crystal  symmetry  case  method  remark  result
yttrium orthosilicate (11-1) with a gallium (100) overlayer, lattice match 2  -  -  ML-r²SCAN+rVV10 with HSE06 band edges  this method failed a lab check  electron Schottky barrier 2.38 eV
LiLuNiSn (100)  F-43m  from the bulk band edges  ML-DFT-HSE06  -  ionization potential (IP) 3.34 eV
La4Ti3O12  P31c  -  ML-r²SCANh  -  static dielectric constant ε0 54.0
MgAu5Pt  P4/mmm  -  ML-DFT-HSE06  -  predicted VBM–CBM gap 0.00 eV
Mg4ZrAl7O12  Immm  neutral O vacancy, O-rich  ML-DFT-r2SCAN  -  energy of formation 5.97 eV
YIr/aluminum arsenide (001)  -  -  ML-DFT-r2SCAN  -  interfacial energy per unit area (γ_int) 0.01 J/m²
SrCaCrF7  Pnma  -  ML-r²SCAN+U  -  hole effective mass 39 m0
Ca23PtSb8(BO3)8  P-6m2  -  ML-r²SCANh  -  predicted VBM–CBM gap 1.51 eV
amorphous Ge47Sb24S29  -  -  an ML model of a learned potential  -  mass per unit volume 4.58 g cm⁻³
Ca4Al3V2Zn3Ni4  Fm-3m  -  ML-DFT-r2SCAN  -  bulk modulus 76 GPa
ordered Ba1.5Ca1.5Fe3Si2Pd  I4mm  -  ML-DFT-r2SCAN  -  G 22.8 GPa
lithium selenide (110)/cubic tantalum nitride (100)  -  -  ML-r²SCAN+rVV10  this method failed a lab check  work of interfacial separation 0.84 J/m²
Ge4SiSe6  Cc  Al on Ge's site  an ML model of the study of a defect (r²SCAN+rVV10, against HSE06's band edges)  further charges may be stable  defect formation enthalpy at mid-gap EF under the growth conditions most favourable to the defect 1.30 eV
Sr2Ta2O7 (strontium pyrotantalate)  C2/m  oxygen vacancy  ML-DFT-HSE06  further charges may be stable  (0/+1) donor level above the valence band 3.73 eV
1L zirconium disulfide/hafnium nitride (100) interface  -  -  ML-r²SCAN+rVV10  -  ideal work of separation (unrelaxed) 2.18 J/m²
calcium tungstate (112)/antimony (0001) interface  -  -  ML-r²SCAN+rVV10  this method failed a lab check  work of separation (WoS) 0.31 J/m²
CaFe2O(AlO3)2  R32  -  ML-r²SCAN+U and HSE06  -  static dielectric constant ε0 6.9
Fe10AlB3 (111)  Fm-3m  -  ML-DFT-r2SCAN  -  γ_surf 2.32 J/m²
SrBi2SeS3  P3m1  -  ML-DFT-r2SCAN  -  electronic part of the relative permittivity (εel) 9.1
ZnMoTeO6  P21212  -  ML-r²SCANh  -  electronic part of the relative permittivity (εel) 4.34
CaGeBr6  P-31m  -  ML-PBE0  without LO-TO splitting  highest phonon wavenumber at q = 0 (without LO–TO splitting) 272 cm^-1
La3GeSe2  Immm  -  ML-DFT-r2SCAN  -  electrical resistivity at 300 K 25.7 micro-ohm cm
ordered Na0.5Li0.5HoS2  Pnma  -  ML-r²SCAN+rVV10  -  isotopically pure average lattice thermal conductivity at room temperature (r2SCAN, BTE) 2.54 W/m-K
Nb3O2Te4  C2/m  -  ML-r²SCAN+rVV10, from the Fermi surface  -  average plasma frequency 2.42 eV